Estimated by a model fitted to DFT

{"formula": "Ti(0001) coating on NiGe(011) (MnP type)", "xc": "estimated r²SCAN+rVV10", "remark": "this method has passed no lab check, and failed one on pairs that react", "reversible work per unit area to separate the interface into two free surfaces [J/m²]": 3.8}
{"formula": "Pm-3m ScAl3(111) on P-3m1 TiTe2(0001)", "xc": "estimated r²SCAN+rVV10", "work per unit area to separate the interface into two free surfaces [J/m²]": 0.9}
{"formula": "RbLuS2(10-11) with a La2O2Te(102) overlayer", "xc": "estimated r²SCAN+rVV10", "work per unit area to separate the interface into two free surfaces [J/m²]": 0.6}
{"formula": "NiO(100) with a K2PtS2(011) overlayer", "xc": "estimated r²SCAN+rVV10", "work per unit area to separate the interface into two free surfaces [J/m²]": 0.6}
{"formula": "Li(110) with a NiB(110) overlayer", "xc": "estimated r²SCAN+rVV10", "work per unit area to separate the interface into two free surfaces [J/m²]": 2.8}
{"formula": "Cu3Al(100) with a Fe4N(111) overlayer", "xc": "estimated r²SCAN+rVV10", "work per unit area to separate the interface into two free surfaces [J/m²]": 4}
{"formula": "Hf3AlN(021) with a NiSi(001) overlayer", "xc": "estimated r²SCAN+rVV10", "work per unit area to separate the interface into two free surfaces [J/m²]": 4.3}
{"formula": "Y(0001) coating on AlF3(10−10) (rhombohedral trifluoride type)", "xc": "estimated r²SCAN+rVV10", "remark": "this method failed a lab check: a work of adhesion's change between two substrates", "reversible work per unit area to separate the interface into two free surfaces [J/m²]": 1.8}
{"formula": "Hf5Ge3(10-10) with a HoMg(100) overlayer", "xc": "estimated r²SCAN+rVV10", "work per unit area to separate the interface into two free surfaces [J/m²]": 2.8}
{"formula": "AlAs(110) with a TiSb2(101) overlayer", "xc": "estimated r²SCAN+rVV10", "remark": "this method failed a lab check: work of separation", "work per unit area to separate the interface into two free surfaces [J/m²]": 1}
{"formula": "Ta3N5(001) with a Hf2Te(100) overlayer", "xc": "estimated r²SCAN+rVV10", "remark": "this method failed a lab check: work of separation", "work per unit area to separate the interface into two free surfaces [J/m²]": 2.5}
{"formula": "LuPd(111) with a Pt(111) overlayer", "xc": "estimated r²SCAN+rVV10", "work per unit area to separate the interface into two free surfaces [J/m²]": 4.3}